Estimates for ideal, clean interfaces

Ni(111) (Fm3̄m)/LaTe(100) (Fm3̄m) interface by ML-r2SCAN+rVV10 -> work of separation 2.3 J/m²
Pd(110) (Fm3̄m)/Cu₂S(100) (P4₃2₁2) interface by ML-r2SCAN+rVV10 (remark: this method failed a lab check: work of separation) -> work of separation 1.93 J/m²
K(110) (Im3̄m)/Ru(0001) (P6₃/mmc) interface by ML-r2SCAN+rVV10 -> work of separation 1.21 J/m²
TiAl(101) coating on Al-ended AlB₂(0001) by ML-r2SCAN+rVV10 (remark: this method has passed no lab check, and failed one on pairs that react) -> work of separation 3.15 J/m²
ScAlO₃(110) (Pnma)/MgS(100) (Fm3̄m) interface by ML-r2SCAN+rVV10 -> work of separation 0.69 J/m²
La(111) on C-ended W2C(110) (ζ-Fe2N structure) by ML-r2SCAN+rVV10 (remark: this method has passed no lab check, and failed one on pairs that react) -> work of separation 3.42 J/m²
YbIn(100) (Pm3̄m)/ZrSi₂(001) (Cmcm) interface by ML-r2SCAN+rVV10 -> work of separation 2.05 J/m²
PtSe₂(0001) (P3̄m1)/Hf₃Al₃C₅(0001) (P6₃/mmc) interface by ML-r2SCAN+rVV10 -> work of separation 1.76 J/m²
Nb₃B₂(111) (P4/mbm)/AuSn(101̄0) (P6₃/mmc) interface by ML-r2SCAN+rVV10 -> work of separation 2.92 J/m²
F-43m SiC(110) on Pnnm RuAs2(010) by ML-r2SCAN+rVV10 -> work of separation 2.46 J/m²
ZrB₂(112̄0) (P6/mmm)/TaS₂(0001) (P6₃/mmc) interface by ML-r2SCAN+rVV10 -> work of separation 1.49 J/m²
Ga(010) coating on V-ended V₃Si(111) by ML-r2SCAN+rVV10 (remark: this method has passed no lab check, and failed one on pairs that react) -> work of separation 3.73 J/m²
Al(111) (Fm3̄m)/YPt₂(111) (Fd3̄m) interface by ML-r2SCAN+rVV10 -> work of separation 3.82 J/m²
HfRu(111) (Pm3̄m)/SnSe₂(0001) (P3̄m1) interface by ML-r2SCAN+rVV10 (remark: this method failed a lab check: work of separation) -> work of separation 2.94 J/m²
Sc₅Ge₃(101̄0) (P6₃/mcm)/Ti(0001) (P6₃/mmc) interface by ML-r2SCAN+rVV10 -> work of separation 3.6 J/m²
TiC(100) (Fm3̄m)/YSb(100) (Fm3̄m) interface by ML-r2SCAN+rVV10 -> work of separation 1.53 J/m²
Au(111) on Ti-ended Ti2SnC(0001) (211 MAX structure) by ML-r2SCAN+rVV10 (remark: this method has passed no lab check, and failed one on pairs that react) -> work of separation 3.89 J/m²
Ti(0001) (P6₃/mmc)/LiOH(001) (P4/nmm) interface by ML-r2SCAN+rVV10 (remark: this method failed a lab check: work of separation) -> work of separation 0.83 J/m²
Ti₃AlN(100) (Pm3̄m)/TaC(100) (Fm3̄m) interface by ML-r2SCAN+rVV10 -> work of separation 2.62 J/m²
LuIr₂(111) (Fd3̄m)/NbB(001) (Cmcm) interface by ML-r2SCAN+rVV10 -> work of separation 5.2 J/m²
ScGe₂(010) (Cmcm)/HgCdO₂(111̄) (C2/m) interface by ML-r2SCAN+rVV10 (remark: this method failed a lab check: work of separation) -> work of separation 2.73 J/m²
Co₂FeAl(111) (Fm3̄m)/MgAu(111) (Pm3̄m) interface by ML-r2SCAN+rVV10 -> work of separation 2.83 J/m²
P213 RhSi(111) on R-3m Sb(0001) by ML-r2SCAN+rVV10 -> work of separation 1.72 J/m²
ScPt₃(100) (Pm3̄m)/FePt(001) (P4/mmm) interface by ML-r2SCAN+rVV10 -> work of separation 5.58 J/m²
FeB(110) (Pnma)/RbLaS₂(101̄4) (R3̄m) interface by ML-r2SCAN+rVV10 (remark: this method failed a lab check: work of separation) -> work of separation 0.6 J/m²
Sr₃P₂O₈(0001) (R3̄m)/BaNiO₃(101̄0) (P6₃/mmc) interface by ML-r2SCAN+rVV10 -> work of separation 0.96 J/m²
NaInS₂(101̄4) (R3̄m)/K₂MgH₄(001) (I4/mmm) interface by ML-r2SCAN+rVV10 -> work of separation 0.55 J/m²
TbHg(110) (Pm3̄m)/ScNbO₄(010) (P2/c) interface by ML-r2SCAN+rVV10 (remark: this method failed a lab check: work of separation) -> work of separation 1.58 J/m²
PdAs₂(111) (Pa3̄)/RuAl(110) (Pm3̄m) interface by ML-r2SCAN+rVV10 -> work of separation 2.9 J/m²
Ti₅Te₄(110) (I4/m)/ZrSi(010) (Cmcm) interface by ML-r2SCAN+rVV10 -> work of separation 1.08 J/m²
NiTe₂(0001) (P3̄m1)/In(110) (I4/mmm) interface by ML-r2SCAN+rVV10 -> work of separation 0.7 J/m²
P63/mmc TiSe(10-10) on I4/mcm Hf2Si(001) by ML-r2SCAN+rVV10 -> work of separation 2.72 J/m²